GeSiS4 (I-4), B on the Si site
functional: an ML model of the study of a defect (r2SCAN, against HSE06's band edges)
remark: further charges may be stable
ΔH_f of the defect at E_F = E_VBM + E_g/2 in its most favorable growth limit: 0.6 eV

tetragonal tantalum phosphide (001)/hexagonal tungsten disulfide (0001) stack
functional: ML-r2SCAN+rVV10 with HSE06 band edges
remark: this method failed a lab check
n-type SBH: 0.7 eV

boyleite (ZnSO4·4H2O)
functional: ML-r2SCAN and r2SCAN+rVV10
static ε_r: 5.9

Pd3B/beryllium telluride (110) Schottky junction
functional: ML-r2SCAN
areal energy density of the interface: 0.7 J/m^2

CaScAlSiO6 (P21)
functional: ML-HSE06
estimated electronic band gap: 6.6 eV

monoclinic Zn3Mo2O9(10-2)/fcc copper(110) interface
functional: ML-r2SCAN+rVV10
remark: this method failed a lab check
interfacial work of separation: 1.2 J/m^2

Ba-Sr-Ca compound BaSr4Ca (P4/mmm)
functional: ML-r2SCAN
shear modulus μ: 7 GPa

AlSb (F-43m), Sb migration by the interstitial mechanism, path: the easiest
functional: ML-r2SCAN+rVV10 on a learned potential's paths
diffusion barrier: 0.5 eV

strontium gallium molybdenum oxide Sr2GaMoO6 (P21/c), (001) face, from the bulk band edges
functional: ML-r2SCAN+U
valence band maximum below the vacuum level: 2.9 eV

TlSb3F18(0001) surface (P-3), from the bulk band edges
functional: ML-HSE06
valence band maximum below the vacuum level: 12.0 eV

rubidium yttrium copper sulfide Rb2Y4Cu4S9 (C2/m), Sb on the Rb site
functional: ML-HSE06
remark: further charges may be stable
ε(+1/0) − E_v: 1.0 eV

Ta on BeTe(110)
functional: ML-r2SCAN
areal energy density of the interface: 0.9 J/m^2